compound	functional	remark	ΔVt [V]
a-SiO2/a-HfO2 (oxide layer: 75% Tb + 25% In)	ML-r2SCAN meta-GGA	a learned potential made the glass; this method failed a lab check; the HfO2 is largely crystalline	-0.34
a-SiO2/a-HfO2 (oxide layer: 75% Po + 25% Te)	ML-r2SCAN meta-GGA	a learned potential made the glass; this method failed a lab check; the HfO2 is largely crystalline	-0.89
a-SiO2/a-HfO2 (oxide layer: 50% Ba + 50% La)	ML-r2SCAN meta-GGA	a learned potential made the glass; this method failed a lab check; the HfO2 is largely crystalline	-1.06
amorphous SiO2/HfO2 with a dipole layer of P oxide	ML-r2SCAN meta-GGA	a learned potential made the glass; this method failed a lab check; the HfO2 is largely crystalline	-0.48
amorphous SiO2/HfO2 with an oxide layer of Al	ML-r2SCAN meta-GGA	a learned potential made the glass; this method failed a lab check; the HfO2 is largely crystalline	0.20
a-SiO2/a-HfO2 (oxide layer: 75% Mo + 25% W)	ML-r2SCAN meta-GGA	a learned potential made the glass; this method failed a lab check; the HfO2 is largely crystalline	-0.22
a-SiO2/a-HfO2 (oxide layer: 50% Tm + 50% Sc)	ML-r2SCAN meta-GGA	a learned potential made the glass; this method failed a lab check; the HfO2 is largely crystalline	-0.19
a-SiO2/a-HfO2 (oxide layer: 75% Lu + 25% Be)	ML-r2SCAN meta-GGA	a learned potential made the glass; this method failed a lab check; the HfO2 is largely crystalline	-0.20
a-SiO2/a-HfO2 (oxide layer: 75% Ge + 25% Rb)	ML-r2SCAN meta-GGA	a learned potential made the glass; this method failed a lab check; the HfO2 is largely crystalline	-0.70
amorphous SiO2/HfO2 interface with 3.6×10¹⁴ strontium atoms per cm² added as an oxide layer	ML-r2SCAN meta-GGA	a learned potential made the glass; this method failed a lab check; the HfO2 is largely crystalline	-1.15
a-SiO2/a-HfO2 (oxide layer: 75% Lu + 25% Ba)	ML-r2SCAN meta-GGA	a learned potential made the glass; this method failed a lab check; the HfO2 is largely crystalline	-0.58
a-SiO2/a-HfO2 (oxide layer: 75% Li + 25% Mg)	ML-r2SCAN meta-GGA	a learned potential made the glass; this method failed a lab check; the HfO2 is largely crystalline	-0.75
a-SiO2/a-HfO2 (oxide layer: 75% In + 25% W)	ML-r2SCAN meta-GGA	a learned potential made the glass; this method failed a lab check; the HfO2 is largely crystalline	-0.17
a-SiO2/a-HfO2 (oxide layer: 50% Ag + 50% Ti)	ML-r2SCAN meta-GGA	a learned potential made the glass; this method failed a lab check; the HfO2 is largely crystalline	-0.64
a-SiO2/a-HfO2 (oxide layer: 75% Ga + 25% Mo)	ML-r2SCAN meta-GGA	a learned potential made the glass; this method failed a lab check; the HfO2 is largely crystalline	0.09
a-SiO2/a-HfO2 (oxide layer: 50% Mg + 50% P)	ML-r2SCAN meta-GGA	a learned potential made the glass; this method failed a lab check; the HfO2 is largely crystalline	-0.32